Estimated by a model fitted to DFT

Within surrogate r²SCAN+rVV10, a CdP2 (010)/TaON (100) stack is found to have a work of separation per unit area of 0.66 J m⁻².